Learned estimates of DFT results for materials that may not exist

When In2Sn5 (space group Immm) is calculated with ML-r²SCAN, the L* value is 94.1. We ran ML-r²SCAN on Y4Fe7As6 (space group Im-3m) and found that its second-order elastic constant C11 is 161 GPa. We ran ML-r2SCAN with HSE06 band edges on O at the F position (O_F) in BaSnF6 (space group R-3) (at the chemical potential limit most favorable to the defect) (remark: further charges may be stable) and found that its energy of formation for net charge -1 with the electron chemical potential at the VBM is 6.50 eV. When Zr3RhMg2 (space group Cmmm) is calculated with ML-r²SCAN, the highest plasma frequency ω_p in any direction is 3.11 eV.